Approximate values: calculated results with some random noise added.

Applied to BN/GeI2 bilayer (remark: this method failed a lab check: barrier for holes), approximate r²SCAN+rVV10 with HSE06 band edges gives the valence-band edge of the bottom layer above that of the top layer as about 0.25 eV.
The 3D migration energy Em (upper bound) for diffusion of interstitial Ru in rutile SnO2 (3+ charge state, unpaired electrons: 1) (remark: r2SCAN's barrier changed by -0.32 eV from the smaller supercell to the larger, so it may not be converged in the cell's size; If the spin changes on the way, to 3 unpaired electrons, the barrier in r2SCAN could be as low as 1.95 eV; If the spin changes on the way, to 3 unpaired electrons, the barrier in HSE06 could be as low as 2.03 eV), according to approximate DFT-r2SCAN, is about 2.00 eV.
If approximate PBE0 is used for the complex formed by a La-on-Zr substitution and a Ti-on-Hf substitution in HfZrO4 (Pc, #7, chemically ordered alloy), the resulting binding energy of the complex (La_Zr′ + Ti_Hf^{×} -> (La_Zr–Ti_Hf)′, > 0 is attractive) is about 0.63 eV.
The entry for CdS(100) [F-43m] on top of CaHCl(001) [P4/nmm] records the approximate r²SCAN+rVV10 with HSE06 band edges valence-band edge of the film above that of the substrate as about 1.50 eV.
